Bi₂NiS₄ (space group R3̄m, #166), T = 300 K | ML-r²SCAN+rVV10 | isotopically pure κ_ph 3.17 W/mK
Ba₂LaRuO₆ (space group C2/m, #12), T = 300 K | ML-r2SCAN meta-GGA | isotopically pure κ_ph 1.57 W/mK
Sc₂AgGaSe₅ (space group Cmc2₁, #36), T = 300 K | ML-r²SCAN+rVV10 | isotopically pure κ_ph 1.04 W/mK
Ag₂CaSnS₄ (space group I4̄, #82), temperature: 300 | ML-r2SCAN meta-GGA | isotropic average of the lattice thermal conductivity tensor at 300 K without isotopic disorder (phonon Boltzmann equation, r2SCAN meta-GGA) 0.46 W/mK
NaErS₂ (space group R3̄m, #166), T = 300 K | ML-r2SCAN meta-GGA | isotopically pure κ_ph 4.5 W/mK
SrGe4O9 (space group P321), at 300 K | ML-r2SCAN meta-GGA | isotopically pure κ_ph 1.96 W/mK
Na7SbCa2HgTeO12 (space group C2) | ML-r2SCAN meta-GGA | isotropic average of the lattice thermal conductivity tensor at 300 K without isotopic disorder (phonon Boltzmann equation, r2SCAN meta-GGA) 2.34 W/mK
In₆GaAs₆P (space group C2/c, #15), T = 300 K | ML-r²SCAN+rVV10 | isotopically pure κ_ph 15.5 W/mK